Machine-learning estimates, not calculations

At the ML-predicted r2SCAN+rVV10 level, tetragonal TiGa3(112) on top of cubic RbI(100) (remark: this method failed a lab check: work of separation) shows an ideal work of separation of 0.5 J/m2.

At the ML-predicted r2SCAN+rVV10 level, Pm-3m TmAu(100) on P41212 Ti5Si4(001) shows an ideal work of separation of 3.07 J/m2.

At the ML-predicted r2SCAN+rVV10 level, Mo(110) bonded to sinoite-structured Si2N2O(110) (remark: this method failed its lab check) shows an ideal work of separation of 2.53 J/m2.

According to ML-predicted r2SCAN+rVV10, tetragonal PtS(101) on top of cubic BaO(100) has an ideal work of separation of 0.51 J/m2.

At the ML-predicted r2SCAN+rVV10 level, Al3Sc(111) bonded to wurtzite-structured BeO(11−20) (remark: this method failed a lab check: a work of adhesion's change between two substrates) shows an ideal work of separation of 0.59 J/m2.

At the ML-predicted r2SCAN+rVV10 level, P6/mmm TiB2(10-11) on F-43m TiNiSn(110) (remark: this method failed a lab check: work of separation) shows an ideal work of separation of 3.42 J/m2.

At the ML-predicted r2SCAN+rVV10 level, R-3c LaAlO3(11-20) on Fm-3m CdF2(110) shows an ideal work of separation of 1.82 J/m2.

According to ML-predicted r2SCAN+rVV10, rhombohedral KErTe2(0001) on top of cubic GaP(111)B has an ideal work of separation of 0.58 J/m2.

According to ML-predicted r2SCAN+rVV10, Im-3m K(110) on C2/c Y2SiO5(20-1) (remark: this method failed a lab check: work of separation) has an ideal work of separation of 0.54 J/m2.

According to ML-predicted r2SCAN+rVV10, P6/mmm LaZn5(0001) on P63/mmc Hf(0001) has an ideal work of separation of 3.89 J/m2.

According to ML-predicted r2SCAN+rVV10, rhombohedral NaYS2(0001) on top of β-BaCu4S3(010) has an ideal work of separation of 1.08 J/m2.

At the ML-predicted r2SCAN+rVV10 level, tetragonal BaNb7O9(001) on top of hexagonal WC(10-10) shows an ideal work of separation of 2.93 J/m2.